These calculated values have been blurred a little, so none is exact

GaN, Al on the Ga site neighboring Cd on the Ga site (AlGa–CdGa) by approximate HSE06 → trap level Et − Ev (0/-) 0.28 eV
Si2N2O (Cmc2_1, No. 36), F on the O site neighboring a vacancy on the Si sublattice (FO–VSi) by approximate HSE06 → trap level Et − Ev (-/2-) 2.66 eV
C (Fd-3m), N on C's site next to Sn on C's site by approximate HSE06 → trap level Et − Ev (+/0) 4.12 eV
sapphire (Al2O3), C on the Al site (CAl) by approximate HSE06 → trap level Et − Ev (0/-) 5.27 eV
Si, Au at a substitutional site neighboring In at a substitutional site (AuSi–InSi) by approximate HSE06 → trap level Et − Ev (0/-) 0.84 eV
HfZrO4 (Pc), Ti on Hf's site, an ordered alloy by approximate HSE06 → trap level Et − Ev (0/-) 3.61 eV
beta-Si3N4, P on the Si site neighboring a vacancy on the Si sublattice (PSi–VSi) by approximate HSE06 (remark: the host may rearrange around P_Si–v_Si(-1); the host may rearrange around P_Si–v_Si(-2); P_Si–v_Si can rearrange into a lower defect) → trap level Et − Ev (-/2-) 2.81 eV
hexagonal La2O3 (P-3m1, No. 164), Zr on the La site neighboring interstitial H (Zr_{La}–H_{i}) by approximate HSE06 → trap level Et − Ev (0/2-) 4.99 eV
HfO2 (Pca21), Mg on Hf's site next to N on O's site by approximate HSE06 (remark: the host may rearrange around Mg_Hf–N_O(+5); Mg_Hf–N_O(+5) may not be converged) → trap level Et − Ev (5+/3+) 0.79 eV
MgO (Fm-3m), Ga on Mg's site next to a vacancy of O by approximate HSE06 → trap level Et − Ev (3+/2+) 2.2 eV
cubic Y2O3 (Ia-3, No. 206), Al on the Y site neighboring Ge on the Y site (AlY–GeY) by approximate HSE06 → trap level Et − Ev (+/-) 3.44 eV
4H-SiC, S on the C site (SC) by approximate HSE06 → trap level Et − Ev (+/0) 2.72 eV